At the ML-DFT (r2SCAN) level, the (0001) facet of In4Ba3O9 [No. 166] shows a predicted gap at face of 1.52 eV.
According to ML-r²SCAN+rVV10, the (1 0 0) facet of BeNa2Br4 [No. 62] has a predicted gap at face of 4.88 eV.
According to ML-r²SCAN+rVV10, the (001) surface of LaYGe6Te9Se3 [Cmcm] has a predicted gap at face of 0.48 eV.
At the ML-DFT (r2SCAN) level, the (0 1 0) facet of WBa2O3F4 [No. 9] shows a predicted gap at face of 3.86 eV.
At the ML-DFT (r2SCAN) level, the (1 0 1) facet of Be2SbAuF6 [No. 4] shows a predicted gap at face of 2.14 eV.
At the ML-DFT (r2SCAN) level, the (1 1 0) facet of Ti4Y2O11 [No. 15] shows a predicted gap at face of 3.40 eV.
At the ML-DFT (r2SCAN) level, the (1 0 0) facet of BeCd2S3 [No. 44] shows a predicted gap at face of 2.24 eV.
At the ML-DFT (r2SCAN) level, the (11-1) surface of RaWO4 [P2/c] shows a predicted gap at face of 3.95 eV.